compound & method & remark & n-type barrier height [eV] \\
\hline
monolayer MoSe2 on RhTe2 & ML-r2SCAN+rVV10 with HSE06 band edges & this method failed a lab check & 1.0 \\